Formula & Space group & Method & DOS(E$_F$) [per eV per atom] \\
\hline
tetragonal Co$_2$BaC$_2$ & I4/mmm, #139 & ML-DFT-r2SCAN & 0.29 \\
tetragonal Ni$_4$CaAs$_2$ & P4$_2$/mnm, #136 & ML-DFT-r2SCAN & 0.65 \\
monoclinic InGa$_4$Te$_2$Se & P2/m, #10 & ML-r²SCAN+rVV10 & 0.31 \\
Pt7Zn12 & Pbam & ML-DFT-r2SCAN & 0.23 \\